Machine-learned estimates follow: all values approximate what the named method would give, and none is a calculation or measurement. Some random noise has been added.

In the ML-hybrid DFT (HSE06) description of an added S atom on top of the layer next to one Ru atom adsorbed on the sheet in monolayer WS2, the pair binding energy (neutral charge states, negative if unbound) is 3.52 eV.
Density functional theory with ML-hybrid DFT (HSE06) puts the binding energy (positive if they attract) (between neutral defects) for a pair made of P incorporated on the O sublattice and interstitial vanadium in alpha-Al2O3 (No. 167) at 5.7 eV.
With the ML-hybrid DFT (HSE06) functional, the binding energy (positive if they attract) (between neutral defects) for a complex of a Ta dopant on a Ga site and a Fe dopant on a Ga site in zinc-blende GaP works out to about 0.8 eV.
With ML-hybrid DFT (HSE06), the binding energy (neutral defects, isolated defects minus complex) for In on Ti's site next to interstitial Co in anatase TiO2 (I41/amd) is 3.35 eV.
We consider Fe_Ge–N_O in α-quartz germanium(IV) oxide, for which the ML-hybrid DFT (HSE06) binding energy of the complex (neutral defects, isolated defects minus complex) is 1.9 eV.
Using ML-hybrid DFT (HSE06), we find that the pair binding strength (energy by which the neutral pair lies below its separate neutral constituents) for one B atom in place of a host W atom with Fe occupying one W site as its nearest neighbour in monolayer WSe2 is 1.5 eV.
[ML-hybrid DFT (HSE06)] The Eb for neutral defects (energy released on pairing) for the Ni_i–Pd_Ga complex in GaN is 2.5 eV.
In this work, the binding energy of the complex for neutral pair from neutral constituents (positive means attraction) for the O_Te-Coᵢ associate in zinc-blende CdTe (F-43m, No. 216) at the ML-hybrid DFT (HSE06) level is 0.7 eV.
For the Coᵢ–W_Ga pair in GaAs, we find the ML-hybrid DFT (HSE06) binding energy E_b (energy cost of separating the pair) for neutral defects to be 1.2 eV.
Modelling a complex of a copper interstitial and a chlorine interstitial (Cu_i–Cl_i) in anatase titanium(IV) oxide with ML-hybrid DFT (HSE06), one finds that the E_bind for neutral pair from neutral constituents (positive = bound) is 2.73 eV.
Turning to F on O's site next to Ta on Al's site in theta-Al2O3 (C2/m), the ML-hybrid DFT (HSE06) E_b (positive if bound) for neutral defects amounts to -0.9 eV.
The table lists the ML-hybrid DFT (HSE06) complex binding energy (neutral defects, positive = bound) for a defect pair of Sn incorporated on the Zn sublattice and Br incorporated on the O sublattice in OZn as -0.9 eV.
